Output of a DFT surrogate for known or invented materials:

Calculations on N6 Ti3 W1 (space group P-3, no. 147) with ML-DFT (PBEsol) yield a bulk modulus of 240 GPa.
With ML-HSE06 hybrid DFT, we obtain for Al1 Li1 Rb2 Sb2 (space group R3, no. 146) an estimated band gap of 1.6 eV.
Calculations on the (001) surface of Co2MnSi (space group P4/n) with an ML model of the study of adsorption in HSE06 (starting from r²SCAN's structures) yield an adsorption energy of S by HSE06 of -2.4 eV.
Calculations on 1L-h-BN contacted by Ga(010) with ML-r²SCAN+rVV10 with HSE06 band edges (remark: this method failed a lab check) yield an electron barrier of 3.3 eV.
With ML-r2SCAN meta-GGA, we obtain for Ca3 Mg4 Ni4 (space group Immm, no. 71) an estimated band gap of 0.0 eV.
Calculations on a (112)-oriented surface of Au2 Mg6 Pt1 (space group Immm, no. 71) with ML-r2SCAN meta-GGA yield a surface energy of 0.9 J/m².
With ML-r2SCAN meta-GGA, we obtain for Ac1 F7 Ge1 (space group Fdd2, no. 43) (remark: without LO-TO splitting) a highest zone-center phonon of 674 cm⁻¹.
Calculations on O7 Ta2 Zn2 (space group C2/c, no. 15) with ML-r2SCAN meta-GGA yield an electron effective mass of 1.5 electron masses.
Calculations on a neutral missing Li atom in Li1 N3 O8 (space group C2/c, no. 15) (Li-rich) with ML-r2SCAN meta-GGA yield a formation energy of 5.9 eV.
With ML-r2SCAN meta-GGA, we obtain for the (011) surface of Ba2Sr2BeO5 (space group Immm) an ionization energy of 3.2 eV.
Calculations on As2 Co1 Fe1 Ta1 Ti1 (space group Pmn2<sub>1</sub>, no. 31) with ML-HSE06 hybrid DFT yield an estimated band gap of 1.6 eV.
Calculations on the (100) surface of Ag2S (space group Cmcm) with ML-r2SCAN meta-GGA yield an ionization energy of 5.7 eV.